Estimated by a model fitted to DFT

According to ML-predicted r2SCAN+rVV10, R-3m Bi4Se3(0001) on Fddd TiSi2(001) has an interface separation energy of 0.77 J/m^2.
At the ML-predicted r2SCAN+rVV10 level, a Cu3Sn (021)/Ti3InN (100) stack shows an interface separation energy of 2.63 J/m^2.
At the ML-predicted r2SCAN+rVV10 level, an InBi (102)/Zr3Al3C5 (0001) stack shows an interface separation energy of 1.34 J/m^2.
According to ML-predicted r2SCAN+rVV10, a TaC (100)/FeAl3Si2 (100) stack has an interface separation energy of 1.69 J/m^2.